Compound; Theory; Remark; n-type barrier height [eV]
monolayer ZrNCl on IrTe2; ML-r²SCAN+rVV10 with HSE06 band edges; this method failed a lab check; 0.45